ML estimates for possibly hypothetical materials:

Zn2Li3Se2S3 in C2, T = 300 K; ML-r²SCAN; lattice contribution to thermal conductivity in the isotopically pure limit: 4 W m⁻¹ K⁻¹
Dy2Ba3O6 in I4/mmm, T = 300 K; ML-r²SCAN; lattice contribution to thermal conductivity in the isotopically pure limit: 2.1 W m⁻¹ K⁻¹
KZn7Pd7VF48 in P1; ML-r²SCAN; r2SCAN-BTE orientationally averaged lattice thermal conductivity at 300 K in the isotopically pure limit: 1.4 W m⁻¹ K⁻¹
SF6 in Im-3m, at 300 K; ML-r²SCAN; lattice contribution to thermal conductivity in the isotopically pure limit: 1.6 W m⁻¹ K⁻¹
CuMg3Li3S5 in P4/mnc; ML-r2SCAN+rVV10; r2SCAN-BTE orientationally averaged lattice thermal conductivity at 300 K in the isotopically pure limit: 2.2 W m⁻¹ K⁻¹
LuBaHO2 in P212121, T = 300 K; ML-r²SCAN; lattice contribution to thermal conductivity in the isotopically pure limit: 3.1 W m⁻¹ K⁻¹
TaKB2O6 in Cc; ML-r²SCAN; r2SCAN-BTE orientationally averaged lattice thermal conductivity at 300 K in the isotopically pure limit: 1.8 W m⁻¹ K⁻¹
PbCs2Si in C2/m; ML-r²SCAN; r2SCAN-BTE orientationally averaged lattice thermal conductivity at 300 K in the isotopically pure limit: 0.28 W m⁻¹ K⁻¹
Mg2ScCr3Te8 in R-3m, at 300 K; ML-r²SCAN; lattice contribution to thermal conductivity in the isotopically pure limit: 6 W m⁻¹ K⁻¹
GeWO4 in Pna21, T = 300 K; ML-r²SCAN; lattice contribution to thermal conductivity in the isotopically pure limit: 3 W m⁻¹ K⁻¹
CuCdAlS3 in C222; ML-r2SCAN+D4; r2SCAN-BTE orientationally averaged lattice thermal conductivity at 300 K in the isotopically pure limit: 5 W m⁻¹ K⁻¹
Sn3Eu2K2GeP8O30 in P21, T = 300 K; ML-r2SCAN+U; lattice contribution to thermal conductivity in the isotopically pure limit: 1.0 W m⁻¹ K⁻¹
C10H14CoN8O2 in C2/m, at 300 K; ML-r²SCAN; lattice contribution to thermal conductivity in the isotopically pure limit: 1.6 W m⁻¹ K⁻¹
CaInAlS4 in P4/nbm, at 300 K; ML-r2SCAN+rVV10; lattice contribution to thermal conductivity in the isotopically pure limit: 2.6 W m⁻¹ K⁻¹
VCa4F10 in C2/m, T = 300 K; ML-r2SCAN+U; lattice contribution to thermal conductivity in the isotopically pure limit: 4 W m⁻¹ K⁻¹
Sc2Ni6O9 in P-31m, T = 300 K; ML-r2SCAN+U; lattice contribution to thermal conductivity in the isotopically pure limit: 12 W m⁻¹ K⁻¹
ScK3Sb2 in Ibam, T = 300 K; ML-r2SCAN+rVV10; lattice contribution to thermal conductivity in the isotopically pure limit: 0.9 W m⁻¹ K⁻¹
ZnBaSbAsI2F2 in P4/nmm, T = 300 K; ML-r²SCAN; lattice contribution to thermal conductivity in the isotopically pure limit: 1.6 W m⁻¹ K⁻¹
C4H7O3N in Pc, at 300 K; ML-r2SCAN+rVV10; lattice contribution to thermal conductivity in the isotopically pure limit: 1.9 W m⁻¹ K⁻¹
BeMgSi2N4 in P-4; ML-r²SCAN; r2SCAN-BTE orientationally averaged lattice thermal conductivity at 300 K in the isotopically pure limit: 73 W m⁻¹ K⁻¹
Al2CdCN4 in Pmn21, temperature: 300; ML-r²SCAN; r2SCAN-BTE orientationally averaged lattice thermal conductivity at 300 K in the isotopically pure limit: 24 W m⁻¹ K⁻¹
CdCr2S4 in P21, at 300 K; ML-r²SCAN; lattice contribution to thermal conductivity in the isotopically pure limit: 5 W m⁻¹ K⁻¹
ZnCl2 in I41/acd; ML-r2SCAN+rVV10; r2SCAN-BTE orientationally averaged lattice thermal conductivity at 300 K in the isotopically pure limit: 0.7 W m⁻¹ K⁻¹
CaZrO3 in R-3, temperature: 300; ML-r²SCAN; r2SCAN-BTE orientationally averaged lattice thermal conductivity at 300 K in the isotopically pure limit: 10 W m⁻¹ K⁻¹
MgB2O4 in I41/acd, temperature: 300; ML-r²SCAN; r2SCAN-BTE orientationally averaged lattice thermal conductivity at 300 K in the isotopically pure limit: 7 W m⁻¹ K⁻¹
AlCdPS in P3m1; ML-r²SCAN; r2SCAN-BTE orientationally averaged lattice thermal conductivity at 300 K in the isotopically pure limit: 18 W m⁻¹ K⁻¹
ScPSe2S2 in P-1, at 300 K; ML-r2SCAN+rVV10; lattice contribution to thermal conductivity in the isotopically pure limit: 2.3 W m⁻¹ K⁻¹
Rb2UTeO7 in P-1; ML-r²SCAN; r2SCAN-BTE orientationally averaged lattice thermal conductivity at 300 K in the isotopically pure limit: 1.2 W m⁻¹ K⁻¹
SiAsSe in P21, T = 300 K; ML-r2SCAN+rVV10; lattice contribution to thermal conductivity in the isotopically pure limit: 6 W m⁻¹ K⁻¹
Al3TlAs4 in R3m; ML-r²SCAN; r2SCAN-BTE orientationally averaged lattice thermal conductivity at 300 K in the isotopically pure limit: 14 W m⁻¹ K⁻¹
SnMn2CaO6 in Pmc21, temperature: 300; ML-r²SCAN; r2SCAN-BTE orientationally averaged lattice thermal conductivity at 300 K in the isotopically pure limit: 4 W m⁻¹ K⁻¹
Ti3C7O20 in Cmmm, T = 300 K; ML-r²SCAN; lattice contribution to thermal conductivity in the isotopically pure limit: 2.1 W m⁻¹ K⁻¹